A fitted model's guesses for possibly hypothetical materials.

Q: What does ML-r2SCAN+U give for Cu2Cr4YLa3O17 in P4 (T = 300 K)?
A: The isotopically pure lattice thermal conductivity is 2.30 W/(m K).

Task: estimate the ML-r2SCAN+rVV10 result for NaGeBiTe3 in P3m1.
Answer: mean lattice thermal conductivity with one isotope of each element at 300 K by the Boltzmann equation in r2SCAN 0.91 W/(m K)

Task: estimate the ML-DFT (r2SCAN) result for Zn3B2Te3As3P in P-1 (T = 300 K).
Answer: isotopically pure lattice thermal conductivity 6.3 W/(m K)

Task: estimate the ML-DFT (r2SCAN) result for TiGeO4 in I-4m2 (T = 300 K).
Answer: isotopically pure lattice thermal conductivity 21.9 W/(m K)